README: all listed values are machine-learned estimates of what the stated method would give and should not be cited as calculations or measurements. Some random noise has been added.

If you need the binding energy (positive means attraction) for neutral pair from neutral constituents for interstitial F next to interstitial Pd in zinc-blende SiGe (F-43m, an ordered alloy), surrogate HSE06 hybrid DFT gives 0.8 eV.
For Agᵢ-Ba_Ge in zinc blende Si₀.₅Ge₀.₅ (ordered mixed crystal), we find the surrogate HSE06 hybrid DFT binding energy (positive if they attract) (between neutral defects) to be 2.69 eV.
At the surrogate HSE06 hybrid DFT level, the binding energy (positive if bound) for neutral defects for Nb replacing Ge next to Hf replacing Ge (Nb_Ge–Hf_Ge) in zinc-blende SiGe (alloy in an ordered configuration) is 1.0 eV.
Within surrogate HSE06 hybrid DFT, the binding energy of the complex (positive if bound) for neutral pair from neutral constituents for a V_Ge-Pt_Si pair in zinc-blende SiGe (modeled as an ordered alloy) comes to 2.2 eV.
Question: For the (Sc_i–Be_Ge) defect complex in zinc-blende Si0.5Ge0.5 (an ordered alloy), what is the binding energy (neutral pair from neutral constituents, energy released on pairing) in surrogate HSE06 hybrid DFT? Answer: 2.71 eV.
What does surrogate HSE06 hybrid DFT give for the overall cluster binding energy (all species neutral, positive when more stable than the fully separated parts) of a monovacancy with three Ge and one N substituted in its first shell in diamond cubic elemental silicon (Fd$\bar{3}$m)? 3.45 eV.
In this work, the complex binding energy (neutral defects, positive = bound) for V_Ge-Moᵢ in germanium at the surrogate HSE06 hybrid DFT level is about 3.05 eV.
For an As–W defect pair (As(Si)–W(Ge)) in zinc-blende Si₀.₅Ge₀.₅ (No. 216, long-range-ordered alloy), the binding energy (positive if bound) for neutral defects at the surrogate HSE06 hybrid DFT level of theory is 1.6 eV.
Surrogate HSE06 hybrid DFT | a defect pair of a Nb substitutional on Si and a vanadium substitutional on Si in zinc-blende Si$_{0.5}$Ge$_{0.5}$ (alloy with ordered site occupancy) | binding energy of the complex (energy released on pairing) for neutral pair from neutral constituents | 0.6 eV
Note on Mo at a substitutional site paired with interstitial Nb in Si-I: complex binding energy for neutral defects (energy cost of separating the pair) with surrogate HSE06 hybrid DFT is 2.5 eV.
